# A fitted model's guesses for real and hypothetical materials (not simulated directly)

According to ML-DFT-r2SCAN, Ho$_{2}$MgSi$_{2}$ (P4/mbm, no. 127) has an unscreened Drude plasma frequency ħω_p of 2.75 eV. At the ML-DFT-r2SCAN level, Ca$_{8}$La$_{3}$In$_{6}$Cu$_{3}$ (P1, no. 1) shows an unscreened Drude plasma frequency ħω_p of 1.90 eV.